Approximate values from a learned model (not simulated directly)

With ML-r2SCAN+rVV10, we obtain for La10Lu3Ag3Bi4Ru8 in C2 a cell volume per atom of 24.9 Å³ per atom.
Calculations on In2Be2Se5 in P-4m2 with ML-r2SCAN+rVV10 yield a cell volume per atom of 23.2 Å³ per atom.